Surrogate-model predictions

According to ML-HSE06, the first-neighbour pair formed by the Sn_Ge substitutional defect and a single F atom replacing Ge in diamond-cubic Ge in Fd-3m has a reaction energy gain for F_Ge(+2) + Sn_Ge(0) → F_Ge–Sn_Ge(+2) of 0.61 eV. According to estimated HSE06, the Te_Si-Li_i complex in silicon has a fixed-charge binding energy for Te_Si(+1) + Li_i(+1) → Te_Si–Li_i(+2) of -0.24 eV. At the estimated HSE06 level, a single W atom replacing Ga in the first coordination shell of a single Ga interstitial in wurtzite GaN shows a binding energy with pair and constituents neutral of 2.19 eV. According to surrogate HSE06, an interstitial Ga atom adjacent to a single Ag atom replacing Ga in monoclinic Ga2O3 has a binding energy when E_F lies at the conduction band's bottom of 2.17 eV. At the surrogate HSE06 level, Si on S's site next to a vacancy of S in 2H-MoS2 shows a neutral-state association energy of 0.72 eV. At the estimated HSE06 level, Ag substituting for Hf next to N at an O site in monoclinic HfO2 shows a defect-pair binding energy for Ag_Hf(-3) + N_O(-1) → Ag_Hf–N_O(-4) of -0.73 eV. According to ML-HSE06, one Cl atom in place of a host As atom immediately neighbouring an interstitial Na atom in zinc-blende GaAs has a pair binding energy at total charge -1 of 0.39 eV. At the estimated HSE06 level, the first-neighbour pair formed by the Ca-on-Al substitution and substitutional Be on the Al site in α-Al2O3 shows a binding energy, neutral complex from neutral partners of 1.14 eV. At the estimated HSE06 level, the Ag-on-C substitution paired with substitutional Pd on the Si site at nearest-neighbour distance in 4H-SiC shows a charge-conserving binding energy for Ag_C(+2) + Pd_Si(0) → Ag_C–Pd_Si(+2) of 1.72 eV. At the ML-predicted HSE06 level, C in place of one Se atom paired with Sr on the W site in 2H-WSe2 shows a binding energy of the complex formed via C_Se(0) + Sr_W(0) → C_Se–Sr_W(0) of 1.31 eV. According to surrogate HSE06, the F_i defect and one Au atom in place of a host Si atom on neighbouring sites in SiGe, ordered as zinc blende (the real alloy is random) has a complex binding energy, Au_Si(-1) + F_i(+1) → Au_Si–F_i(0) of 0.65 eV. At the ML-HSE06 level, the Co_i-Fe_i pair in rock-salt MgO shows a pair binding energy at total charge -1 of 0.63 eV. According to estimated HSE06, a complex of arsenic on the carbon site and a lithium interstitial in C in Fd-3m has a binding energy (Fermi level at the conduction band's bottom) of 3.06 eV. According to ML-estimated HSE06, a single Te atom replacing O directly beside substitutional La on the Sc site in cubic Sc2O3 in Ia-3 has a charge-neutral pair binding energy of 0.4 eV. At the ML-HSE06 level, the Hf_Zr-W_Zr pair in baddeleyite (ZrO2) shows a pair binding energy at total charge -1 of -0.02 eV. According to estimated HSE06, C replacing a Ge atom next to an extra, interstitial Fe atom in rutile GeO2 has a defect-pair binding energy for C_Ge(0) + Fe_i(0) → C_Ge–Fe_i(0) of 1.6 eV. According to surrogate HSE06, the nearest-neighbour configuration of one Zr atom in place of a host Si atom and an interstitial Co atom in zircon-type HfSiO4 has a reaction energy gain for Zr_Si(0) + Co_i(+2) → Zr_Si–Co_i(+2) of 0.28 eV. According to ML-HSE06, Y substituting for Zn directly beside the Ti-on-Zn substitution in wurtzite ZnO has a binding energy (attraction positive) for Ti_Zn(+1) + Y_Zn(+1) → Ti_Zn–Y_Zn(+2) of -0.41 eV. At the surrogate HSE06 level, the Be_Y-Lu_Y complex in bixbyite Y2O3 shows a binding energy of the -2 complex of 0.12 eV. At the estimated HSE06 level, a Cd_Hf substitution next to iron in place of one hafnium atom in HfZrO4 in Pc (an ordered alloy) shows a binding energy when E_F lies at the host's own trapped hole's level of 0.21 eV. At the estimated HSE06 level, a complex of a C_O substitution and a F_i interstitial in rutile SnO2 shows a reaction energy gain for C_O(+2) + F_i(-1) → C_O–F_i(+1) of 1.38 eV. At the estimated HSE06 level, the Y_Sr-V_Ti pair in antiferrodistortive SrTiO3 shows an association energy for Y_Sr(+1) + v_Ti(-4) → Y_Sr–v_Ti(-3) of 0.11 eV. According to ML-predicted HSE06, As on N's site next to S on N's site in Si2N2O in Cmc21 has an association energy for As_N(+1) + S_N(+1) → As_N–S_N(+2) of -0.4 eV. According to ML-estimated HSE06, a complex of Mg at an Al site and a Sc atom occupying an Al site in wurtzite AlN has a binding energy (positive if they attract) (between neutral defects) of 0.04 eV. At the ML-predicted HSE06 level, the Na_Si-Sn_Si complex in alpha-quartz SiO2 in P3221 shows a charge-neutral pair binding energy of 0.86 eV. According to estimated HSE06, a single Ca atom replacing In paired with substitutional S on the O site at nearest-neighbour distance in c-In2O3 has an energy gain upon Ca_In(-1) + S_O(+4) → Ca_In–S_O(+3) of 2.25 eV. According to ML-predicted HSE06, the Ca_Zn-Fe_i complex in InGaZnO4 in P2/m (an ordered alloy) has a charge-conserving binding energy for Ca_Zn(0) + Fe_i(+2) → Ca_Zn–Fe_i(+2) of 0.16 eV. According to estimated HSE06, the W_Sn-Co_i pair in litharge-type SnO has a binding energy (attraction positive) for W_Sn(+1) + Co_i(+1) → W_Sn–Co_i(+2) of 0.08 eV. According to estimated HSE06, an Ag_B substitution next to a missing N atom in bulk hexagonal BN has a binding energy of the complex formed via Ag_B(-1) + v_N(+1) → Ag_B–v_N(0) of 5.55 eV. At the ML-estimated HSE06 level, interstitial Cr beside a Na atom occupying a Si site in β-Si3N4 shows a complex binding energy with E_F at the conduction band's bottom of -0.11 eV. According to estimated HSE06, the I_Te-Li_i complex in sphalerite-type CdTe has a neutral binding energy of -0.14 eV. According to ML-HSE06, Sn replacing a Zn atom beside substitutional Ba on the Zn sublattice in zinc-blende ZnS in F-43m has a defect-pair binding energy for Ba_Zn(0) + Sn_Zn(0) → Ba_Zn–Sn_Zn(0) of 0.14 eV.